At the ML-r2SCAN level, HfNiRhCu (Pmmm) shows a least unscreened plasma energy over polarisations of 2.6 eV.

According to ML-r2SCAN, ordered Mg4.5Zn0.5Si (P4/mmm) has a least unscreened plasma energy over polarisations of 5.8 eV.

According to ML-r2SCAN, SrFe3In3 (Pmmn) has a least unscreened plasma energy over polarisations of 2.3 eV.

According to ML-r2SCAN, CRh3Al2 (P4/mmm) has a least unscreened plasma energy over polarisations of 4.3 eV.

According to ML-r2SCAN, BaTbGa3Ge2Au4 (I-42m) has a least unscreened plasma energy over polarisations of 2.5 eV.

At the ML-r2SCAN level, LaRu2C2 (I4/mmm) shows a least unscreened plasma energy over polarisations of 3.5 eV.

At the ML-r2SCAN level, LaPt5Ge2 (Immm) shows a least unscreened plasma energy over polarisations of 3.0 eV.

At the ML-r2SCAN level, Ca3MgZr5Ti9N9 (C2/m) shows a least unscreened plasma energy over polarisations of 1.2 eV.

According to ML-r2SCAN, Sr4PdCo3 (Pmm2) has a least unscreened plasma energy over polarisations of 1.1 eV.

At the ML-r2SCAN level, Ba2Zn4In2Ag3 (P4/mmm) shows a least unscreened plasma energy over polarisations of 3.0 eV.

According to ML-r2SCAN, Y2Rh4GaGe3 (P-4m2) has a least unscreened plasma energy over polarisations of 3.1 eV.

At the ML-r2SCAN level, Pd2Al2Si (Pmmn) shows a least unscreened plasma energy over polarisations of 4.6 eV.

At the ML-r2SCAN+rVV10 level, SiSrYGa (R3m) shows a least unscreened plasma energy over polarisations of 1.5 eV.

According to ML-r2SCAN, La2GaCu7Si3Hg (Cmmm) has a least unscreened plasma energy over polarisations of 4.2 eV.

According to ML-r2SCAN, BaAgSn2Al (I-4m2) has a least unscreened plasma energy over polarisations of 2.4 eV.

At the ML-r2SCAN level, LaCuAs2 (Fmm2) shows a least unscreened plasma energy over polarisations of 0.8 eV.